According to ML-HSE06 hybrid DFT, a missing silicon atom in O4SSi in No. 5 (remark: further charges may be stable) has a donor level (+/0) above Ev of 1.36 eV. According to ML-r2SCAN+rVV10 with HSE06 band edges, a tellurium-for-sulfur substitution in CaS4Sc2 in No. 62 (remark: further charges may be stable) has a donor level (+/0) above Ev of 0.25 eV. According to ML-HSE06 hybrid DFT, a magnesium-on-indium antisite defect in As2CsInMg in No. 12 (remark: further charges may be stable) has a donor level (+/0) above Ev of 0.05 eV. At the ML-HSE06 hybrid DFT level, a samarium-for-cadmium substitution in Cd3MgSe4 in No. 215 (remark: further charges may be stable; 4f levels left out) shows a donor level (+/0) above Ev of 2.05 eV. At the ML-r2SCAN+rVV10 with HSE06 band edges level, a scandium-for-cadmium substitution in Cd3Te4Zn in No. 215 (remark: further charges may be stable) shows a donor level (+/0) above Ev of 1.67 eV. At the ML-HSE06 hybrid DFT level, a tellurium-for-bismuth substitution in Bi2O6Sr in No. 162 (remark: further charges may be stable) shows a donor level (+/0) above Ev of 2.67 eV. According to ML-DD-RSH-CAM, a fluorine-for-oxygen substitution in O2Si in No. 9 (remark: further charges may be stable) has a donor level (+/0) above Ev of 7.27 eV. At the ML-r2SCAN with HSE06 band edges level, a zinc-for-copper substitution in CuMgO4V in No. 63 (remark: further charges may be stable) shows a donor level (+/0) above Ev of 1.52 eV. According to ML-r2SCAN with HSE06 band edges, a magnesium-on-indium antisite defect in InMg2S8Ti3 in No. 166 (remark: further charges may be stable) has a donor level (+/0) above Ev of 0.31 eV. At the ML-r2SCAN with HSE06 band edges level, S on Ag's site in KY2AgS4 in Cmcm (remark: further charges may be stable) shows a donor level (+/0) above Ev of 0.71 eV. At the ML-HSE06 hybrid DFT level, a missing tin atom in BaCaHfO6Sn in No. 216 (remark: further charges may be stable) shows a donor level (+/0) above Ev of 1.46 eV. According to ML-r2SCAN with HSE06 band edges, a tungsten-on-nitrogen antisite defect in Ge3N6W in No. 11 (remark: further charges may be stable) has a donor level (+/0) above Ev of 1.95 eV. According to ML-HSE06 hybrid DFT, In vacancy in RbCdIn2HgAsSe4 in C2 (remark: further charges may be stable) has a donor level (+/0) above Ev of 0.77 eV. According to ML-DD-RSH-CAM, a missing oxygen atom in KNaNbO5Y in No. 129 (remark: further charges may be stable) has a donor level (+/0) above Ev of 5.32 eV. According to ML-HSE06 hybrid DFT, an antimony-for-germanium substitution in BaGeO6Te in No. 188 (remark: further charges may be stable) has a donor level (+/0) above Ev of 4.23 eV. According to ML-r2SCAN+rVV10 with HSE06 band edges, a manganese-for-scandium substitution in InScTe3 in No. 36 (remark: further charges may be stable) has a donor level (+/0) above Ev of 0.01 eV. According to ML-DD-RSH-CAM, Sc on Cs's site in Cs2SeS2 in Cmc21 (remark: further charges may be stable) has a donor level (+/0) above Ev of 1.95 eV. According to ML-r2SCAN with HSE06 band edges, an oxygen interstitial in FeNbO6Pb2 in No. 146 (remark: further charges may be stable) has a donor level (+/0) above Ev of 0.67 eV. At the ML-r2SCAN+rVV10 with HSE06 band edges level, a tellurium-on-barium antisite defect in Ba4Cs4Se3Te3 in No. 61 (remark: further charges may be stable) shows a donor level (+/0) above Ev of 0.58 eV. According to ML-r2SCAN+rVV10 with HSE06 band edges, a niobium-on-copper antisite defect in Cu2KNbS4 in No. 40 (remark: further charges may be stable) has a donor level (+/0) above Ev of 1.12 eV. According to ML-HSE06 hybrid DFT, a silicon-for-aluminum substitution in AlCdSbTe in No. 160 (remark: further charges may be stable) has a donor level (+/0) above Ev of 1.60 eV. At the ML-HSE06 hybrid DFT level, a tantalum-for-scandium substitution in N6ScY5 in No. 12 (remark: further charges may be stable) shows a donor level (+/0) above Ev of 1.14 eV. According to ML-r2SCAN with HSE06 band edges, a fluorine-for-oxygen substitution in BO3Sc in No. 167 (remark: further charges may be stable) has a donor level (+/0) above Ev of 5.48 eV. According to ML-HSE06 hybrid DFT, a nitrogen-for-oxygen substitution in O7V2Zn2 in No. 15 (remark: further charges may be stable) has a donor level (+/0) above Ev of 0.98 eV.